Estimates, from a fitted model

Columns: ML-estimated Debye temperature [K]; ML-estimated heat of formation [eV atom⁻¹]
HoGeCu0.1Au0.9 273 -0.82
Sr2Ru2Sb2OF2 263 -2.05
CeRuAsBa 163 -0.86
Ni7Nb3 404 -0.28
CaNi2Pb7 150 -0.14
TiCdNi2As2 300 -0.51
Pt5SnSb (P4/mmm) 217 -0.40
Ce2N2S 362 -2.01
La2Co16.53Ti0.47 343 -0.07
SrMnGa3 292 -0.38
Ta4N 319 -0.56
LaVNb 175 0.06
Sn0.97Pb0.03 192 -0.03
CeB12Ni4 730 -0.41
Eu2Zr 152 -0.03
SiRuAu 307 -0.29